{"compound": "Cu2MnSnSe2S2", "space_group": "C2", "method": "ML-DFT (r2SCAN)", "longitudinal sound velocity vL [km/s]": 4.49}
{"compound": "a-Co₇₁Ge₁₉Si₁₀", "method": "ML-DFT (r2SCAN)", "remark": "a learned potential made the glass", "average atomic coordination": 12.1}
{"compound": "tetragonal CrBa₃Sr", "space_group": "I4mm", "method": "ML-DFT (r2SCAN)", "elastic constant C12 [GPa]": 5}
{"compound": "hexagonal Sc₂Se", "space_group": "P6₃/mmc", "method": "ML-DFT (r2SCAN)", "wavelength of the reflectance dip [nm]": 449}
{"compound": "Mn2NiCu", "space_group": "I4/mmm", "method": "ML-DFT (r2SCAN)", "crystal binding energy relative to isolated atoms [eV per atom]": 3.88}
{"compound": "Li2RhSn8", "space_group": "P4/mmm", "method": "ML-DFT (r2SCAN)", "rms band velocity at the Fermi level [×10⁵ m/s]": 7.41}
{"compound": "YNb3C3", "space_group": "Cm", "method": "ML-DFT (r2SCAN)", "ν": 0.235}
{"compound": "cubic ordered Cu₄Te₀.₅S₂.₅", "space_group": "F4̄3m", "method": "ML-DFT (r2SCAN)", "percentage of solar radiation absorbed by an opaque slab [%]": 57.5}
{"compound": "monoclinic AgNaF₅", "space_group": "C2/c", "method": "ML-DFT (r2SCAN)", "universal anisotropy": 5.4}
{"compound": "orthorhombic Y₃Mg₉Ge₂Ir₃Rh₄", "space_group": "Amm2", "method": "ML-DFT (r2SCAN)", "elastic constant C66 [GPa]": 49.9}
{"compound": "orthorhombic PtMnO₄", "space_group": "Fdd2", "method": "ML-r²SCAN+U", "maximum on-site magnetic moment [μB]": 2.61}
{"compound": "tetragonal PtIr₆Co", "space_group": "P4̄2m", "method": "ML-DFT (r2SCAN)", "μ_0M_s [T]": 0.110}
{"compound": "monoclinic Ru₂NiSr₆O₁₂", "space_group": "C2/m", "method": "ML-r²SCAN+U", "frequency of the highest longitudinal optical (LO) mode at the Γ point [cm^-1]": 787}
{"compound": "monoclinic ZrScSe₃", "space_group": "C2/m", "method": "ML-DFT (r2SCAN)", "density of states at the Fermi level [per eV per atom]": 0.393}
{"compound": "cubic AlW₂Mg₃", "space_group": "Fd3̄m", "method": "ML-DFT (r2SCAN)", "unscreened Drude ħω_p [eV]": 2.68}
{"compound": "monoclinic USnO₄", "space_group": "P2₁", "method": "ML-r²SCAN+rVV10", "ρ [g/cc]": 8.37}